ML-HSE06 predicts that RuO5S [P4/nmm, tetragonal] has an optical dielectric constant of 6.81.